Output of a DFT surrogate for real and hypothetical materials.

monoclinic ordered AgAlSe1.5S0.5 (No. 5), interstitial copper by ML-r2SCAN, against HSE06's band edges → depth of the defect's deepest level from the nearer band edge 0.420 eV